Rough figures, taken from calculations and perturbed at random.

Density functional theory with approximate DFT-r2SCAN puts the solute segregation energy at the strongest trapping site for the Fe impurity in Ni at T = 600 K at -0.16 eV.
Q: What is the approximate r²SCAN+rVV10 with HSE06 band edges CBO (WSTe relative to MoSSe) for 1L-WSTe/1L-MoSSe? A: 0.7 eV.
System: a phosphorus dopant on a silicon site next to a fluorine dopant on an oxygen site in sinoite (disilicon dinitride oxide); functional: approximate DFT-r2SCAN; ΔE relative to the closest pair (lowest found, q = +2, d = 4.0 Å): about -0.73 eV.
Approximate DFT-HSE06 puts the interfacial segregation energy relative to bulk Si$_{0.5}$Ge$_{0.5}$ for Al_Ge or Al_Si at the Si$_{0.5}$Ge$_{0.5}$/Si(001) interface (1.69×10¹⁴ atoms/cm²) (remark: the alloy is an ordered stand-in) at 0.09 eV.
Within the approximate r²SCAN+rVV10 with HSE06 band edges approximation, the CBO (arsenene relative to PtO$_2$) for 1L-arsenene/1L-PtO$_2$ takes the value 1.1 eV.
The approximate DFT-HSE06 result for the complex binding energy (($\mathrm{Ca_{Ga}}$-$\mathrm{F_{i}}$)$^{•}$ from $\mathrm{Ca_{Ga}}^{×}$ + $\mathrm{F_{i}}^{•}$, positive means attraction) of a fluorine interstitial next to a calcium dopant on a gallium site in gallium nitride (remark: Ca_Ga–F_i(+1) can rearrange into a lower defect; Ca_Ga–F_i can rearrange into a lower defect; F_i can rearrange into a lower defect) is 1.0 eV.
The short answer is that the approximate r²SCAN (VASP, relaxed, spin orbit: False) electron SBH shift for In_Si at the a-Ti$_{0.50}$Si$_{0.50}$/Si contact (plane 2, site 1, 4 Si neighbours, sample 4) is 0.25 eV.
Density functional theory with approximate r²SCAN+rVV10 puts the work of separation W$_{sep}$ for the cubic PrH$_2$(110)/cubic PrPt$_2$(110) interface at 2.85 J/m².
For the (+/0) donor level below the conduction band of a substitutional carbon atom next to a substitutional gold atom in silicon, approximate DFT-HSE06 yields about 1.07 eV.
When a substitutional N impurity (Ge or Si site) at the Ge-on-Si(001) interface (1.69×10¹⁴ atoms/cm²) (remark: another sort of site lies lower) is treated with approximate DFT-r2SCAN, the dopant segregation energy (interface minus Si bulk) is about -0.07 eV.
Property: E$_m$ (3D, upper bound); system: interstitial boron ($\mathrm{B_{i}}$) diffusion in silicon nitride (P6$_3$/m, no. 176, β-phase, 1- charge state); approximate DFT-r2SCAN value: 1.4 eV.
For a zirconium dopant on an aluminum site next to a silicon dopant on an aluminum site in corundum (alumina), we find the approximate PBE0 complex binding energy (($\mathrm{Si_{Al}}$-$\mathrm{Zr_{Al}}$)$^{×}$ from $\mathrm{Si_{Al}}^{•}$ + $\mathrm{Zr_{Al}}$′, positive means attraction) to be about 2.38 eV.
The approximate DFT-r2SCAN (-/2-) double acceptor level above the valence band for Be on Al's site next to a vacancy of N in wurtzite AlN (P63mc) (remark: at or just beyond a band edge in HSE06) is 5.3 eV.
For the (0/2-) transition level above the valence band of an yttrium dopant on a zirconium site next to a lanthanum dopant on a zirconium site in HZO (Pc, no. 7, modeled as an ordered alloy), approximate PBE0 yields 1.3 eV.
Density functional theory with approximate DFT-HSE06 puts the complex binding energy (neutral defects, positive means attraction) for S on O's site next to Sn on Hf's site in monoclinic HfO2 (P21/c) (remark: a level of S_O–Sn_Hf may be missing) at about 1.0 eV.
